Machine-learning estimates, not calculations

Q: What does estimated HSE06 give for a nearest-neighbor pair of a Sc atom occupying a Hf site and Ca at a Hf site in HfZrO4 [Pc] (an ordered alloy) (remark: shallow levels aren't counted)?
A: The transition level above valence band (-1/-3) is 1.51 eV.

Q: What does ML-predicted HSE06 give for O substituting for N and the Ni interstitial on neighbouring sites in wurtzite AlN [P63mc]?
A: The binding energy of the complex formed via O_N(+1) + Ni_i(0) → O_N–Ni_i(+1) is 0.35 eV.

Q: What does ML-estimated HSE06 give for the Al_Si substitutional defect paired with an interstitial F atom at nearest-neighbour distance in hafnon, HfSiO4?
A: The pair binding energy for a Fermi level at mid-gap is -0.19 eV.

Q: What does ML-predicted HSE06 give for the 1NN complex of Hf on the Sn sublattice with an extra O atom between lattice sites in rutile SnO2 [P42/mnm] (remark: shallow levels aren't counted)?
A: The transition level above valence band (+1/0) is 0.89 eV.

Q: What does surrogate HSE06 give for Y on Zn's site next to interstitial Mn in crystalline InGaZnO4, with Ga and Zn ordered in rows (remark: shallow levels aren't counted)?
A: The transition level below conduction band (+2/+1) is 0.62 eV.

Q: What does ML-predicted r2SCAN give for Pt atom at an interstitial site [0] in YOF [R-3m] (rhombohedral)?
A: The activation energy for migration is 1.41 eV.

Q: What does estimated HSE06 give for Y on the C site paired with a C vacancy [+1] in SiC [F-43m] (3C)?
A: The activation energy for migration is 6.33 eV.

Q: What does ML-predicted HSE06 give for La on the Hf site next to Mo at a Hf site in monoclinic HfO2 (remark: shallow levels aren't counted)?
A: The thermodynamic charge transition level (+1/0) from the valence band is 2.84 eV.

Q: What does ML-estimated HSE06 give for a complex of Fe substituting for Ga and Zr occupying one Ga site at nearest-neighbour separation in zinc-blende GaAs?
A: The binding energy in the neutral charge state is 1.25 eV.

Task: estimate the ML-predicted HSE06 result for a single B atom replacing In paired with an extra Co atom between lattice sites at nearest-neighbour distance in In0.5Ga0.5As, with In and Ga in alternate (001) planes (the real alloy is mostly random).
Answer: binding energy (positive if they attract) (Fermi level at mid-gap) 0.15 eV

Q: What does ML-estimated HSE06 give for one Ga atom in place of a host Zn atom next to In on the Zn sublattice in zinc-blende ZnTe?
A: The pair binding energy for a Fermi level at the conduction band's bottom is 0.44 eV.

Task: estimate the ML-estimated HSE06 result for the F_P-S_P pair in cubic GaP.
Answer: E_B (neutral) 1.1 eV